A fitted model's guesses for real and hypothetical materials (not first-principles results).

At the ML-r2SCAN+rVV10 level, the monoclinic Pt<sub>3</sub>Si(11-1)/tetragonal Zr<sub>3</sub>Si(100) interface shows a work function of Pt<sub>3</sub>Si minus that of Zr<sub>3</sub>Si of 1.82 eV.
At the ML-r2SCAN+rVV10 level, P4/mmm MnPt(110) on Fm-3m TaN(100), fit 2 shows a work function of MnPt minus that of TaN of 1.52 eV.